Estimated by a model fitted to DFT

When BaO(100) [Fm-3m] covered by SiS2(010) [Ibam] is calculated with estimated r²SCAN+rVV10, the work of separation is 0.24 J/m².
When CaF2(110) [Fm-3m] covered by AlInP2(112) [P-4m2] [zincblende (110)] is calculated with estimated r²SCAN+rVV10, the work of separation is 1.07 J/m².
When Hf2Ge(112) [I4/mcm] covered by ScAs(100) [Fm-3m] is calculated with estimated r²SCAN+rVV10, the work of separation is 1.83 J/m².
We ran estimated r²SCAN+rVV10 on MgF2(100) [P42/mnm] covered by TiSi2(111) [Fddd] (remark: this method failed a lab check: work of separation) and found that its work of separation is 0.26 J/m².
We ran estimated r²SCAN+rVV10 on In(110) [I4/mmm] covered by ScB12(110) [Fm-3m] and found that its work of separation is 2.07 J/m².
When WSi2(001) [I4/mmm] covered by Pd(100) [Fm-3m] is calculated with estimated r²SCAN+rVV10, the work of separation is 4.83 J/m².
When P4/nmm InBi(102) on I4/mmm NbPd3(101) is calculated with estimated r²SCAN+rVV10, the work of separation is 2.75 J/m².
We ran estimated r²SCAN+rVV10 on RuSb2(110) [Pnnm] covered by YNiSb(110) [F-43m] and found that its work of separation is 1.86 J/m².
When I4/mmm WSi2(101) on Fd-3m LiGa(110) is calculated with estimated r²SCAN+rVV10, the work of separation is 1.97 J/m².
We ran estimated r²SCAN+rVV10 on Cu2GeTe3(010) [Imm2] covered by ScNi2(111) [Fd-3m] and found that its work of separation is 2.37 J/m².
We ran estimated r²SCAN+rVV10 on Rh(111) on TiO2(001) (anatase structure) (remark: this method failed a lab check: a work of adhesion's change between two substrates) and found that its work of separation is 1.51 J/m².
We ran estimated r²SCAN+rVV10 on P6/mmm TiB2(0001) on I4/mmm Y2BiO2(103) and found that its work of separation is 2.8 J/m².
When Hf3Ge2(111) [P4/mbm] covered by ScPt(111) [Pm-3m] is calculated with estimated r²SCAN+rVV10, the work of separation is 3.5 J/m².
We ran estimated r²SCAN+rVV10 on Ti2Se(010) [Pnnm] covered by PtSb(10-11) [P63/mmc] and found that its work of separation is 2.88 J/m².
When ZnSiAs2(110) [I-42d] covered by PtO2(010) [Pnnm] is calculated with estimated r²SCAN+rVV10, the work of separation is 2.12 J/m².
When LaCuO3(10-14) [R-3c] covered by Pt(111) [Fm-3m] is calculated with estimated r²SCAN+rVV10, the work of separation is 2 J/m².
We ran estimated r²SCAN+rVV10 on Na2Se(111) [Fm-3m] covered by Co2MnGa(100) [Fm-3m] (remark: this method failed a lab check: work of separation) and found that its work of separation is 0.7 J/m².
When SmRh(110) [Pm-3m] covered by LaMg(111) [Pm-3m] is calculated with estimated r²SCAN+rVV10, the work of separation is 2.15 J/m².
When LaCrO3(001) [Pnma] covered by LuNiSb(110) [F-43m] is calculated with estimated r²SCAN+rVV10, the work of separation is 1.79 J/m².
When a film of CoAl(110) on ZrC(110) is calculated with estimated r²SCAN+rVV10 (remark: this method has passed no lab check, and failed one on pairs that react), the work of separation is 3.79 J/m².
When Pm-3m BaSnO3(100) on R-3m GaGeTe(0001) is calculated with estimated r²SCAN+rVV10, the work of separation is 0.41 J/m².
When CuI(10-10) [P63mc] covered by YPt3(100) [Pm-3m] is calculated with estimated r²SCAN+rVV10 (remark: this method failed a lab check: work of separation), the work of separation is 1.75 J/m².
We ran estimated r²SCAN+rVV10 on PmPo(100) [Fm-3m] covered by WSi2(001) [I4/mmm] and found that its work of separation is 2.05 J/m².
We ran estimated r²SCAN+rVV10 on RuAl(111) [Pm-3m] covered by TiB2(10-11) [P6/mmm] and found that its work of separation is 4.41 J/m².